crystal  method  remark  VBO (PbZrO3 − BaHf0.75Ti0.25O3) [eV]
PbZrO3/BaHfxTi1−xO3 (x = 0.75) heterostructure, coherently strained to (001)-oriented LaInO3  an ML model of a dielectric-dependent hybrid + SOC  this method failed a lab check  0.93